Surrogate-model predictions

- Ga(010) on LaScO3(100) (orthorhombic perovskite structure): ML-r²SCAN+rVV10 (remark: this method failed a lab check: a work of adhesion's change between two substrates) ideal work of separation 1.2 J m-2
- film of HfH₂(101) (I4/mmm) on Ca₂AsI(0001) (R-3m): ML-r²SCAN+rVV10 (remark: this method failed a lab check: work of separation) ideal work of separation 0.2 J m-2
- Ti-terminated aluminium diboride-type TiB₂(0001) with a Re(0001) overlayer: ML-r²SCAN+rVV10 (remark: this method has passed no lab check, and failed one on pairs that react) ideal work of separation 5.6 J m-2
- film of ZrIr₃(100) (Pm-3m) on Si(110) (Fd-3m): ML-r²SCAN+rVV10 (remark: this method failed a lab check: work of separation) ideal work of separation 5.9 J m-2